Approximate values from a learned model for materials that may not exist

When monoclinic C12H8Br2O2S in C2/c is calculated with ML-HSE06, on the structure from r2SCAN, the electronic contribution to the relative permittivity at the HSE06 level is 3.04.
We ran ML-hybrid DFT (HSE06) on amorphous S0.68Sb0.21Ge0.11 (remark: a learned potential made the glass) and found that its predicted band gap Eg excluding band-tail states is 2.52 eV.
When the TiSe2–ML GeS interface is calculated with ML-r2SCAN+rVV10, the unrelaxed work of adhesion is 0.32 J/m².
We ran ML-HSE06 + spin-orbit coupling on ZnxMg1−xTe (x = 0.9375)/ZnxCd1−xSe (x = 0.0625) on a (001) GaAs substrate (remark: this method failed a lab check) and found that its conduction band offset Ec(Zn0.0625Cd0.9375Se) − Ec(Zn0.9375Mg0.0625Te) is -1.24 eV.
We ran ML-DFT (r2SCAN) on Al with Zr in solid solution (900 K) and found that its segregation free energy at grain boundaries (ΔF_seg) is -0.42 eV.
When rhombohedral sodium nickel trifluoride in R-3c is calculated with ML-hybrid DFT (HSE06), the predicted bandgap is 6.16 eV.
When amorphous Si0.35Y0.25Al0.21B0.19O1.68 is calculated with ML-DFT (r2SCAN) (remark: a learned potential made the glass), the DC dielectric constant is 8.0.
When the Nb2PtS6 bilayer is calculated with ML-r2SCAN+rVV10 (remark: this method failed a lab check), the energy per unit area required to separate the layers is 0.352 J/m².
We ran ML-DFT (r2SCAN) on amorphous silicon aluminum yttrium oxynitride (Al/(Si+Al+Y) = 0.28, Y/(Si+Al+Y) = 0.14, N/(N+O) = 0.05) (remark: a learned potential made the glass) and found that its formation energy per atom is -2.98 eV/atom.
When hexagonal perovskite Ba5Ta4O15(0001) deposited on cubic AgSbF6(100) is calculated with ML-r2SCAN+rVV10 (remark: this method failed a lab check), the work per unit area to separate the interface into two free surfaces is 0.69 J/m².
When hexagonal La3NbSe5 in P6_3/mcm is calculated with ML-DFT (r2SCAN), the shear elastic modulus is 34.5 GPa.
We ran ML-DFT (r2SCAN) on triclinic Th2ReOs7B8 in P1 and found that its K0 is 280 GPa.
We ran ML-DFT-PBEsol on hexagonal ScHf3Be4Ge4 in P-6m2 and found that its resistivity ρ at 300 K is 14.8 micro-ohm cm.
When Al(111)/KCl(001) (rock salt structure) is calculated with ML-r2SCAN+rVV10 (remark: this method failed a lab check), the reversible work per unit area to separate the interface into two free surfaces is 0.23 J/m².
We ran ML-r2SCAN+rVV10 with HSE06 band edges on orthorhombic LiC(101) on trigonal HfS2(0001) and found that its valence band offset Ev(LiC) − Ev(HfS2) is 0.15 eV.
We ran ML-r2SCAN+rVV10 on the VS2–ML SnS2 interface and found that its unrelaxed work of adhesion is 0.24 J/m².
We ran ML-DFT (r2SCAN) on rhombohedral Ca4Pd2AgNi in R-3m and found that its bare plasma frequency ωpl is 4.51 eV.
We ran ML-DFT (r2SCAN) on tetragonal Y2PdAg in P4/mmm and found that its K0 is 82 GPa.
We ran ML-DFT (r2SCAN) on rhombohedral La4AgGa2 in R-3m and found that its shear elastic modulus is 17.3 GPa.
When monoclinic Ag8MnGa7O16 in C2/m is calculated with ML-hybrid DFT (HSE06), the predicted bandgap is 1.64 eV.
When Ba2SrWSO9 in C2/m (temperature: 300) is calculated with ML-DFT (r2SCAN), the directionally averaged lattice thermal conductivity κl at 300 K for a monoisotopic composition (Peierls–Boltzmann equation, r2SCAN) is 1.16 W/(m·K).
When orthorhombic YPd5Sn in Pnma is calculated with ML-r2SCAN+rVV10, the shear elastic modulus is 46.9 GPa.
When amorphous Zr55Si39B6 oxide is calculated with ML-r2SCAN+rVV10 (remark: a learned potential made the glass), the density ρ is 3.99 g/cm3.
We ran ML-DFT (r2SCAN) on monoclinic NaNdPdO3 in C2/m and found that its electronic dielectric constant is 5.33.